However they are worded, all statements below give machine-learned estimates of the named method's results, not calculations or measurements. Some random noise has been added.

We report the surrogate HSE binding energy (neutral pair from neutral constituents, energy cost of separating the pair) for an Ag–Br defect pair (Ag_{i}–Br_{Ge}) in Ge as 1.3 eV.
In the case of Pt (001) on SrF2 (111) with O at a coverage of 0.20 ML where the two meet (remark: not checked against measurements), the work of separation (relaxed separated slabs minus the joined interface, per unit area, with the impurity on its preferred side) from surrogate r²SCAN is 0.3 J/m2.
Modelling Re-ended ReB2 (0001) coated with RuAl (110), with O at 0.19 monolayer coverage at the boundary (remark: not checked against measurements) with surrogate r²SCAN, one finds that the relaxed separation work (lower of the values for leaving the impurity on the film or on the substrate) is about 3.61 J/m2.
Based on surrogate r²SCAN, the relaxed work of separation for Ti (0001) deposited over an amount of H equivalent to 0.62 ML on LaScO3 (010) (remark: not checked against measurements) is estimated at 2.0 J/m2.
We report the surrogate HSE association energy (isolated defects minus complex) for neutral defects for a vacancy of O next to Sc on Hf's site in HfSiO4 (I41/amd) as 3.7 eV.
At the surrogate r²SCAN level, the relaxed film-substrate work of separation for the Be (0001)/B-ended NbB2 (0001) stack with 1.2e15 atoms/cm² of Cr between the layers (remark: not checked against measurements) is about 4.3 J/m2.
Surrogate HSE | P on the Ti site neighboring C on the O site (P(Ti)–C(O)) in antiferrodistortive O3SrTi | binding energy (positive if they attract) (between neutral defects) | 3.6 eV
As for BaO-ended BaZrO3 (001) coated with Ti (0001), with Si at an areal density of 7.4 nm^-2 at the boundary (remark: this method failed a lab check: a work of adhesion's change between two substrates), the impurity-modified work of separation with surrogate r2SCAN+rVV10 comes out at 1.2 J/m2.
Q: What is the surrogate HSE E_bind (neutral pair from neutral constituents, positive means attraction) for a substitutional W dopant complexed with a substitutional H dopant in Si? A: about 2.38 eV.
Within the surrogate r²SCAN approximation, the segregation energy per atom (most stable interface position minus a position inside the semiconductor) for Zn on the Ge sublattice placed at the YGa-on-Ge (100) interface (remark: an idealized interface) takes the value about -1.4 eV.
The entry for W-ended W2B (001) coated with Pd (001), with 4.9 Zr atoms per square nanometre at the boundary (remark: not checked against measurements) records the surrogate r²SCAN relaxed work of adhesion as 3.7 J/m2.
For the binding energy (positive if they attract) (between neutral defects) for Sb on S's site next to interstitial Hf in 2H-WS2 (P63/mmc), the surrogate HSE value is about 1.17 eV.
The binding energy (positive means attraction) for neutral pair from neutral constituents obtained with surrogate HSE for a bromine–antimony defect pair (Br_O–Sb_O) in ZnO (zinc oxide) is 1.0 eV.
Density functional theory with surrogate r2SCAN+rVV10 puts the interfacial work of separation for the TiN (001)/TiO2-ended SrTiO3 (001) stack with O at an areal density of 10.5 nm^-2 between the layers (remark: this method failed a lab check: a work of adhesion's change between two substrates) at about 1.71 J/m2.
Result for a-Zn0.7Zr0.3O1.3 on Si (100) with a single Sc interstitial at the interface (remark: an idealized interface; a learned potential made the glass), surrogate r²SCAN level, bulk-to-interface transfer energy (dopant energy at the best interface site minus that in the semiconductor): about -4.04 eV.
